{"formula": "trigonal Ca₃Ti₂VN₆", "sg": "P3", "xc": "ML-r2SCAN", "formation energy [eV/atom]": -1.49}
{"formula": "monoclinic Bi₂Se₅", "sg": "Cc", "xc": "ML-r2SCAN+rVV10", "electron effective mass [m_e]": 0.38}
{"formula": "VP(101̄0) (P6₃/mmc) on top of HfSi₂(010) (Cmcm)", "xc": "ML-r2SCAN+rVV10", "remark": "this method failed a lab check", "work of separation [J/m²]": 2.83}
{"formula": "Rb6Pd2SeBr2Cl5", "sg": "Pna21", "xc": "ML-HSE06", "electronic permittivity": 3.11}
{"formula": "triclinic Sr₆Al₇Tl₃O₁₈", "sg": "P1", "xc": "ML-HSE06", "static dielectric constant": 14.4}
{"formula": "MgS₁₋ₓSeₓ (x = 0.8125)/InₓGa₁₋ₓAs (x = 0.375) heterojunction, strained to InP (001)", "xc": "ML-HSE06+SOC", "remark": "this method failed a lab check", "electron barrier from the first layer into the second [eV]": -1.04}
{"formula": "amorphous Al₁₉.₇La₁₁.₈Zr₈Hf₂.₅O₃₇.₇N₂₀.₃", "xc": "ML-r2SCAN+rVV10", "remark": "a learned potential made the glass", "Young's modulus [GPa]": 119}
{"formula": "monoclinic Nd₂LiNbS₆", "sg": "P2₁/c", "xc": "ML-r2SCAN+rVV10", "formation energy [eV/atom]": -1.81}
{"formula": "Pb2HgO2BrCl", "sg": "Cm", "xc": "ML-r2SCAN", "electronic permittivity by r2SCAN": 5.09}
{"formula": "tetragonal Be₂SiS₄", "sg": "I4̄2m", "xc": "ML-r2SCAN+rVV10", "hole mass [m_e]": 0.91}
{"formula": "amorphous lanthanum-magnesium-tellurium-selenium (41 at.% La, 9 at.% Mg, 10 at.% Te and 40 at.% Se)", "xc": "ML-r2SCAN+rVV10", "remark": "a learned potential made the glass", "density [g/cm³]": 5.72}
{"formula": "hexagonal Li₅Ni₃C₃", "sg": "P6̄2m", "xc": "ML-r2SCAN", "plasma frequency [eV]": 3.80}